Estimates, from a fitted model

For each compound: ML-estimated bulk modulus [GPa]; ML-estimated Young's modulus [GPa]; ML-estimated Debye θ [K]
Nb0.24Mo0.76C2, 328 515 840
Ba1 Ge1 O5 Sn1, 95 119 378
CoAl2Se4, 43.0 58 252
In3 Mo4 O26 Ta3 Yb4, 179 194 429
Sb1.69Cr0.31O3, 41.6 65 289
Fe0.79Ni0.21As, 128 196 394
Br6 Fe3 I3 In1, 14.6 19.6 129
hexagonal Ca1 Ir5 (space group P6/mmm, No. 191), 227 278 301
Ba0.5Eu0.5Zn2Sb2, 44.2 54 200
Ce1 O3 Y1, 141 168 421
Zn0.96Sr0.04Se, 62 70 267
CrH4O5, 18.9 26.2 316
Al1 Na1 S2, 34.1 39.6 315
Zr2.86N3.61O0.39, 219 306 571
Al3 La1 Ti1, 83 138 414
Sm2Hf1.5Sn0.5O7, 178 223 454
Br4 Ca1 Sr1, 23.5 27.0 174
cubic Be0.39Zn0.61Se (space group F-43m, No. 216), 74 91 317
BaCo2S2O, 61 80 284
Fe3 La4 O10, 157 189 434
In2.96Ga0.04Ag7, 84 70 203
Cd1 H2 S2, 18.7 24.2 203
Ga2 Nb1, 130 204 390
O3 Sm1 Sr1, 109 134 378
As1 Ni3, 177 147 327
B2 C1 Co2 Y1, 192 213 533
Bi2 S4 Yb1, 52 58 193
ClCs0.49K0.51, 17.1 21.9 176
La1 Sc2, 43.4 55 230
B50 C2, 220 442 1372
Nd1 P2 Rh2, 153 205 361
K0.5Pt0.5, 32.9 36.3 156